NaNbSiH$_{3}$O$_{7}$ (#2) by ML-DFT-r2SCAN → ε(0) 8.6